Estimates, from a fitted model

For each compound: ML-estimated electron effective mass [m0]; ML-estimated shear modulus μ [GPa]; ML-estimated maximum zone-centre phonon frequency [cm⁻¹]
MgSnAs2 is 0.081 23.6 300
Eu10GaAs16Sn4In3 is 0.180 27.8 224
SrHN is 0.386 27.2 3263
RbHgSb is 0.0497 13.2 146
MgSb8O13 is 0.97 25.3 742
BeSnAs2 is 0.283 43.4 548